LuV6Sn6 (P6/mmm)
functional: ML-DFT-r2SCAN
E_coh per atom: 4.3 eV/atom

Zr4NiSi4 (C2/m, no. 12)
functional: ML-DFT-r2SCAN
rms Fermi velocity ⟨v_F²⟩^(1/2): 3.3 ×10⁵ m/s

NbPd5Cu2 (I4/mmm, no. 139)
functional: ML-DFT-r2SCAN
interband ε2 at 0.5 eV: 34

Mg2CoIrGe2 (Ibam, no. 72)
functional: ML-DFT-r2SCAN
average interband dielectric loss factor ε″ over the 800–2500 nm band: 22

a-Ta0.54Ba0.36Nb0.1O1.96
functional: ML-r2SCAN with HSE06's shift
remark: a learned potential made the glass; this method failed a lab check
refractive index at 633 nm: 1.94

RbLiCeCl6 (C2)
functional: ML-r2SCAN+rVV10
density of states effective mass of holes: 15 mₑ

Ta3AsCu3 (P6_3/m, no. 176)
functional: ML-DFT-r2SCAN
spectral position of the reflectivity minimum: 483 nm

KSbAs (P-31m, no. 162)
functional: ML-DFT-r2SCAN
electronic polarizability: 20 Å³ per formula unit

In0.9375Al0.0625As0.875Sb0.125/AlAs0.3125Sb0.6875 on InP(001)
functional: ML-HSE06 + spin-orbit coupling
estimated energy gap of the first layer: 0.27 eV

CaZnB2O5 (P2_1/c, no. 14)
functional: ML-DFT-r2SCAN
mean polar LO phonon energy: 64 meV

RhO(OH) (Cmc2_1, no. 36)
functional: ML-r2SCAN+U+rVV10 shifted to the HSE06 gap
static refractive index n(0): 2.5

Ba2La3Si7 (P-62m)
functional: ML-DFT-r2SCAN
unscreened free-electron (Drude) plasma energy: 2.2 eV

SrSnO3 (I4/mcm, no. 140), F_O
functional: ML-r2SCAN with HSE06 band edges
remark: further charges may be stable
(0/+) charge transition level below the CBM: 0.0 eV

Y2O2S (Cmc21)
functional: ML-r2SCAN+rVV10
specific heat at constant volume at 298 K: 0.43 J g⁻¹ K⁻¹

Cd2BeSe3 (Cmc2_1, no. 36)
functional: ML-DFT-r2SCAN
magnetization M: 0.00 μ_B/atom

Y3CrAl3Ge2 (P-62m)
functional: ML-DFT-r2SCAN
remark: probably metallic, and in good metals electrons carry most of the heat
theoretical minimum κL: 1.0 W/(m K)